compound	method	remark	electron barrier from the first layer into the second [eV]
Al0.3125Ga0.6875P/GaP on Al0.375Ga0.625P(001)	ML-HSE06+SOC	this method failed a lab check	0.16